Predictions of a model fitted to DFT for materials that may not exist (not first-principles results)

ML-HSE run on Ta2Nb4Ru3O21 (Pmc21) finished: electronic permittivity = 5.9
ML-r2SCAN+rVV10 run on KBF4 (C2/c) finished: shear modulus = 11 GPa